Machine-learning estimates, not calculations

ML-estimated HSE06 run on 4H-silicon carbide, vacancy-mediated vanadium diffusion on the Si sublattice, charge state 0 finished: migration barrier = 5.13 eV